| formula | space group | case | method | phonon thermal conductivity of the isotopically pure crystal [W/(m·K)] |
|---|---|---|---|---|
| Ca4Nb2O9 | P21/c | at T = 300 K | ML-r2SCAN | 2.4 |
| CeDyGa2S6 | C2 | at T = 300 K | ML-r²SCAN+rVV10 | 1.8 |